ML estimates for real and hypothetical materials (not calculations)

R-3m NaYS2(10-14) on P-4m2 InGaP2(112) [zincblende (110)] was studied in ML-r2SCAN+rVV10 with HSE06 band edges, where its VBM of NaYS2 relative to InGaP2 equals -1.5 eV.

Within ML-r2SCAN+rVV10 with HSE06 band edges, the TmNiSb(110)/GaP(110) interface (remark: 4f levels left out) is found to have a VBM of TmNiSb relative to GaP of 0.8 eV.

the PbS(100)/ZrGeO4(103) interface was studied in ML-r2SCAN+rVV10 with HSE06 band edges, where its VBM of PbS relative to ZrGeO4 equals 3.0 eV.

Within ML-r2SCAN+rVV10 with HSE06 band edges, the La2O2Te(103)/Ca2ZnN2(001) interface is found to have a VBM of La2O2Te relative to Ca2ZnN2 of -0.3 eV.

Within ML-r2SCAN+rVV10 with HSE06 band edges, the MgI2(0001)/t-ZrO2(001) interface, coincidence cell 3 is found to have a VBM of MgI2 relative to ZrO2 of 2.1 eV.

Within ML-r2SCAN+rVV10 with HSE06 band edges, the Bi2TeO6(110)/rhombohedral Al2O3(01-12) interface is found to have a VBM of Bi2TeO6 relative to Al2O3 of 0.6 eV.

Within ML-r2SCAN+rVV10 with HSE06 band edges, the TiO2(110) [P42/mnm]/WS2(0001) interface is found to have a VBM of TiO2 relative to WS2 of -2.6 eV.

Within ML-r2SCAN+rVV10 with HSE06 band edges, the Lu2Sn2O7(110)/RbBr(110) interface, coincidence cell 3 is found to have a VBM of Lu2Sn2O7 relative to RbBr of -0.2 eV.

the BaMg2As2(0001)/BeS(111)B interface was studied in ML-r2SCAN+rVV10 with HSE06 band edges, where its VBM of BaMg2As2 relative to BeS equals 1.6 eV.

Within ML-r2SCAN+rVV10 with HSE06 band edges, the cubic CdSe(110)/YCuO2(11-20) interface is found to have a VBM of CdSe relative to YCuO2 of 0.2 eV.

the BaNiF6(11-20)/TeO2(100) interface was studied in ML-r2SCAN+rVV10 with HSE06 band edges, where its VBM of BaNiF6 relative to TeO2 equals -2.8 eV.

the Ar(111)/ScNbO4(110) interface was studied in ML-r2SCAN+rVV10 with HSE06 band edges, where its VBM of Ar relative to ScNbO4 equals -3.1 eV.

the Li2CN2(101)/SrMg2P2(10-11) [P-3m1] interface was studied in ML-r2SCAN+rVV10 with HSE06 band edges, where its VBM of Li2CN2 relative to SrMg2P2 equals -2.0 eV.

the CsCl(110)/SrSnO3(001) interface was studied in ML-r2SCAN+rVV10 with HSE06 band edges, where its VBM of CsCl relative to SrSnO3 equals -0.9 eV.

Within ML-r2SCAN+rVV10 with HSE06 band edges, the ZnF2(110)/SiSe2(110) interface is found to have a VBM of ZnF2 relative to SiSe2 of -3.8 eV.

the PrAlO3(01-12)/BaO2(001) interface was studied in ML-r2SCAN+rVV10 with HSE06 band edges (remark: 4f levels left out), where its VBM of PrAlO3 relative to BaO2 equals -0.1 eV.

Within ML-r2SCAN+rVV10 with HSE06 band edges, the Si(110)/monoclinic BiVO4(010) interface is found to have a VBM of Si relative to BiVO4 of 2.3 eV.

Fm-3m CdO(100) on P63mc ZnO(11-20), fit 3 was studied in ML-r2SCAN+rVV10 with HSE06 band edges, where its VBM of CdO relative to ZnO equals 0.1 eV.

Within ML-r2SCAN+rVV10 with HSE06 band edges, the Cu3VSe4(110)/CsS(011) interface is found to have a VBM of Cu3VSe4 relative to CsS of 0.2 eV.

Within ML-r2SCAN+rVV10 with HSE06 band edges, the PbTe(111)/La2O2Te(101) interface, coincidence cell 3 is found to have a VBM of PbTe relative to La2O2Te of 0.2 eV.

the GaO2H(100)/Zn2SnO4(001) [spinel (100)] interface was studied in ML-r2SCAN+rVV10 with HSE06 band edges, where its VBM of GaO2H relative to Zn2SnO4 equals -1.8 eV.

the hexagonal Si3N4(11-20)/SrSe(100) interface was studied in ML-r2SCAN+rVV10 with HSE06 band edges, where its VBM of Si3N4 relative to SrSe equals -1.2 eV.

Within ML-r2SCAN+rVV10 with HSE06 band edges, R-3c LaAlO3(11-20) on P63/mmc Mg3BN3(10-10) is found to have a VBM of LaAlO3 relative to Mg3BN3 of -2.3 eV.

Within ML-r2SCAN+rVV10 with HSE06 band edges, Fm-3m SrO(100) on P31c Si3N4(10-10) is found to have a VBM of SrO relative to Si3N4 of -0.7 eV.